Estimates, from a fitted model

Columns: ML-estimated band-gap energy [electron-volts]; ML-estimated mean atomic volume [Å³]
Cd5 Ga2 Se8 is 1.90 27
Cs0.1H4I2MnSn1.9 is 2.69 24
La3LuSc4S12 is 2.04 22
rubidium cesium platinum chloride (Rb1.7Cs0.3PtCl6) (Fm-3m, No. 225) is 2.07 28
Cd0.06Zn0.94Te is 2.22 28
strontium cerium zinc sulfide (SrCe2ZnS5) is 2.34 23
copper lithium lead oxide (Cu3LiPb2O6) is 1.30 13.1
cesium silver thallium selenide (CsAg3.9Tl0.1Se3) is 0.92 26
neodymium yttrium oxide (NdYO3) is 5.39 14.7
Ba4InSe3 is 1.39 36
neodymium yttrium oxide (Nd0.01Y1.99O3) is 5.69 15.0
Sb2S1.3Se1.7 is 1.32 26
BaGa1.2Al0.8SiSe6 is 2.91 26
indium gallium arsenide (In0.73Ga0.27As) is 0.56 26
samarium magnesium indium telluride (SmMg2InTe5) is 1.26 31
silver titanium tungsten sulfide (Ag2TiWS6) is 1.13 20
thulium magnesium manganese selenide (Tm2Mg0.8Mn0.2Se4) is 2.31 26
cesium titanium selenide (Cs2TiSe3) is 1.58 36
Zn0.3Ga0.3P0.7S0.7 is 2.00 20
As3 Cd2 Cu3 Te8 is 0.69 28
Be1 Ge1 Na2 S4 is 3.62 20
tantalum silver selenide (TaAg3Se4) is 2.26 28
BaClO2Y (I4/mmm) is 5.43 19.8
magnesium indium gadolinium sulfide (MgInGdS4) is 2.75 23